Machine-learning estimates, not calculations

formula; space group; case; functional; remark; result
monoclinic HfO2; P21/c; Nb on Hf's site next to Ti on Hf's site; estimated hybrid DFT (HSE06); shallow levels aren't counted; (0/+1) thermodynamic transition level above the valence band edge 3.48 eV
silicon carbide; P6₃mc; vacancy-assisted diffusion of substitutional W on C sites, 4H, neutral charge state; ML-predicted DFT (r2SCAN); -; migration barrier 4.78 eV